Machine-learning estimates, not calculations

{"formula": "LaPd₃(110) grown on LaGa₂(0001)", "xc": "ML-predicted r2SCAN+rVV10", "work of separation per unit area [J/m2]": 2.77}